Surrogate-model predictions

ML-estimated r²SCAN+rVV10 gives Fd-3m CoCr2O4(100) on P42/nmc HfO2(001) an ideal work of separation of 2.4 J/m².